Ba3Cu4Co2 (Pmmm) | ML-r²SCAN | compression modulus: 43 GPa
monoclinic C$_{9}$H$_{11}$F$_{3}$O$_{2}$S (Cc) | ML-r²SCAN+rVV10 | electron band mass: 6 m_0